ML-DFT (r2SCAN) predicts that a-Ni$_{53}$Mo$_{29}$Cu$_{18}$ (remark: a learned potential made the glass) has a density of 9.53 g/cm³.
ML-r2SCAN+rVV10 gives amorphous Ge46Sn14Se40 (remark: a learned potential made the glass) a density of 5.18 g/cm³.
ML-r2SCAN+rVV10 gives melt-quenched amorphous Ge$_{42}$As$_{22}$Sb$_{8}$Te$_{28}$ (remark: a learned potential made the glass) a density of 5.41 g/cm³.
ML-r2SCAN+rVV10 gives amorphous Ta35Si17Se48 (remark: a learned potential made the glass) a density of 8.07 g/cm³.
ML-r2SCAN+rVV10 predicts that melt-quenched amorphous Sb$_{28}$Se$_{57}$Te$_{15}$ (remark: a learned potential made the glass) has a density of 5.25 g/cm³.
ML-r2SCAN+rVV10 gives melt-quenched amorphous 42.2SiO$_{2}$–20.5Al$_{2}$O$_{3}$–30.1TiO$_{2}$–7.2BaO (mol%) (remark: a learned potential made the glass) a density of 3.08 g/cm³.
ML-r2SCAN+rVV10 predicts that melt-quenched amorphous 75.9ZnO–14.9In$_{2}$O$_{3}$–5.7SnO$_{2}$–3.4HfO$_{2}$ (mol%) (remark: a learned potential made the glass) has a density of 6.26 g/cm³.
ML-r2SCAN+rVV10 gives amorphous Sn68Si26In6 oxide (remark: a learned potential made the glass) a density of 5.43 g/cm³.
ML-r2SCAN+rVV10 predicts that melt-quenched amorphous 38.9Nb$_{2}$O$_{5}$–61.1ZrO$_{2}$ (mol%) (remark: a learned potential made the glass) has a density of 4.90 g/cm³.
ML-r2SCAN+rVV10 gives melt-quenched amorphous 46La$_{2}$O$_{3}$–54WO$_{3}$ (mol%) (remark: a learned potential made the glass) a density of 6.45 g/cm³.
ML-r2SCAN+rVV10 gives amorphous Al60Si19Hf12Zr9 oxynitride with 22% N (remark: a learned potential made the glass) a density of 4.25 g/cm³.
ML-r2SCAN+rVV10 predicts that melt-quenched amorphous 71ZrO$_{2}$–29Ta$_{2}$O$_{5}$ (mol%) (remark: a learned potential made the glass) has a density of 6.71 g/cm³.